Machine-learning estimates for possibly hypothetical materials (not calculations):

A dilute Ru dopant in body-centered cubic Ga [Im-3m, No. 229] was studied in ML-r²SCAN, where its enthalpy of solution from the pure element equals -0.69 eV.
a film of PbTiO3 (100) [P4mm] on TiC (100) [Fm-3m] was studied in ML-r2SCAN+rVV10 (remark: this method failed a lab check), where its W_sep equals 1.95 J/m².